# Properties predicted by machine learning for known or invented materials (not simulated directly)

With ML-r2SCAN with HSE06 band edges, we obtain for a C atom occupying an As lattice site in cubic ordered GaSb0.125As0.875 (space group F-43m) (remark: further charges may be stable) an acceptor ionization energy (0/-) of 0.04 eV.
With ML-HSE06 hybrid DFT, we obtain for Ga–Sn–Ge metallic glass (54 at.% Ga, 18 at.% Sn and 28 at.% Ge) (remark: a learned potential made the glass) an estimated energy gap excluding band tails of 1.64 eV.
Calculations on a neutral Ag vacancy defect in tetragonal Ag2CdGeSe4 (space group I-42m) (Ag-rich) with ML-r2SCAN meta-GGA yield a ΔE_f of 0.35 eV.
Calculations on monolayer PtS2 on TaS2 with ML-r2SCAN+rVV10 yield an unrelaxed W_sep of 0.29 J/m².
Calculations on Cs2Li14SnPb7O16 (space group Pbcn) with ML-r2SCAN meta-GGA (remark: without LO-TO splitting) yield a highest optical phonon frequency at Γ of 730 cm^-1.
Calculations on hexagonal LaZnAl (space group P-62m) with ML-r2SCAN meta-GGA yield a K_0 of 62 GPa.
Calculations on a dilute O solute in rhombohedral Bi (space group R-3m) with ML-r2SCAN+rVV10 yield an enthalpy of dissolution of the solute from its elemental form of -0.20 eV.
Calculations on GaP(110) with a Nb2AlC overlayer with ML-r2SCAN meta-GGA yield an areal energy density of the interface of 0.32 J/m².